Compound & Symmetry & System & Theory & Result \\
\hline
orthorhombic Mg$_3$ZnS$_4$ (magnesium zinc sulfide) & Pmmm & (001) surface, from the bulk band edges & ML-DFT (r2SCAN) & VBM depth below vacuum 5.60 eV \\
cubic Pd$_3$Te (palladium telluride) & Fm$\bar{3}$m & (331) surface & ML-DFT (r2SCAN) & workfunction 4.71 eV \\